Estimated by a model fitted to DFT

bixbyite In<sub>2</sub>O<sub>3</sub>, interstitial chromium (Cr<sub>i</sub>) diffusion, +2 charge state; ML-predicted DFT (r2SCAN); migration barrier 1.28 eV
ZrO2 in P21/c, Te migration by the vacancy mechanism, monoclinic, on O's site, paired with a vacancy of O, charge +2; ML-DFT (r2SCAN); migration barrier 2.79 eV
zincblende BAs, migration of the Sr<sub>B</sub>–V<sub>B</sub> pair, +2 charge state; surrogate DFT (r2SCAN); migration barrier 3.77 eV
fcc Ag, interstitial fluorine (F<sub>i</sub>) diffusion; ML-predicted DFT (r2SCAN); migration barrier 0.3 eV
Sc2O3 in Ia-3, W migration by the vacancy mechanism, bixbyite, on Sc's site, paired with a vacancy of Sc, charge 0; estimated DFT (r2SCAN); migration barrier 3.27 eV
InGaAs2 in P-4m2, Si migration by the interstitial mechanism, ordered zinc-blende, charge -2; ML-estimated hybrid DFT (HSE06); migration barrier 0.85 eV
monoclinic HfO<sub>2</sub>, migration of the Cd<sub>Hf</sub>–V<sub>Hf</sub> pair, -6 charge state; ML-predicted hybrid DFT (HSE06); migration barrier 2.38 eV
Al2O3 in C2/m, Cu migration by the interstitial mechanism, θ-phase, charge +2; estimated DFT (r2SCAN); migration barrier 0.32 eV